Q: What does ML-r²SCAN+rVV10 with HSE06 band edges give for a film of rhombohedral arsenic(0001) on orthorhombic calcium sulfate (001) (remark: this method failed a lab check)?
A: The electron barrier is 4.16 eV.

Q: What does ML-r2SCAN give for monoclinic La2Dy3Ge4 (P21/c, no. 14)?
A: The resistivity at 300 K is 238 μΩ cm.

Task: estimate the ML-r2SCAN result for a dilute C impurity in tetragonal Pd (I41/amd, no. 141).
Answer: heat of solution from its element 1.72 eV

Q: What does ML-r²SCAN+rVV10 give for CsPt2Se3 (R-3m) (temperature: 300)?
A: The mean lattice thermal conductivity with one isotope of each element at 300 K by the Boltzmann equation in r2SCAN is 2.64 W/(m K).

Q: What does ML-r²SCAN+rVV10 with HSE06 band edges give for a film of trigonal silicon ditelluride (0001) on cubic ruthenium monosilicide (100) (remark: this method failed a lab check)?
A: The electron barrier is 0.40 eV.

Task: estimate the ML model of a dielectric-dependent hybrid + spin-orbit coupling result for BaTiO3/Sr0.5Pb0.5TiO3 on NdScO3(001) (remark: this method failed a lab check).
Answer: electron barrier from the first layer into the second 0.12 eV

Task: estimate the ML-r2SCAN result for a-Si0.46Y0.33Sc0.21O1.73 (remark: a learned potential made the glass).
Answer: formation energy -3.38 eV/atom

Task: estimate the ML-HSE06 result for a S-on-Si antisite (SSi) in triclinic Si16S31 (P1, no. 1) (remark: further charges may be stable).
Answer: transition level above valence band (+1/0) 0.79 eV